Calculated results with some random noise added

At the approximate HSE06 level, the Ti_Al-Zr_Al pair in wurtzite AlN in P63mc shows a -1/-2 ionization level above the VBM of 5.72 eV.

According to approximate HSE06, a nearest-neighbor pair of the magnesium vacancy and sodium in place of one magnesium atom in rock-salt MgO has a 0/-1 thermodynamic level (from VBM) of 0.65 eV.

At the approximate HSE06 level, the +3 state of N in interstitial configuration in rutile TiO2 shows a hopping barrier for long-range diffusion (in all three dimensions) of 0.74 eV.

According to approximate HSE06, the W_In-H_i complex in InGaZnO4 in P2/m (an ordered alloy) (remark: W_In–H_i(+4) may not be converged) has a E(+4/+3) − E_VBM of 0.98 eV.

According to approximate HSE06, As in interstitial configuration in charge state -1 in BN (zinc-blende) has a migration barrier (in all three dimensions) of 6.91 eV.

According to approximate HSE06, Sr occupying one Hf site paired with the W_Hf substitutional defect at nearest-neighbour distance in baddeleyite-type HfO2 (remark: some electrons of W_Hf(-3) may be the host's own) has a complex binding energy with E_F at the conduction band's bottom of -0.96 eV.

According to approximate HSE06, the F_O-V_O pair in wurtzite BeO has a stabilization energy of the pair in F_O(0) + v_O(0) → F_O–v_O(0) of 1.18 eV.

According to approximate HSE06, a complex of C in place of one O atom and a C atom occupying an O site in monoclinic ZrO2 (remark: a level of C_O–C_O may be missing) has a stabilization energy of the pair in C_O(-2) + C_O(-2) → C_O–C_O(-4) of -1.08 eV.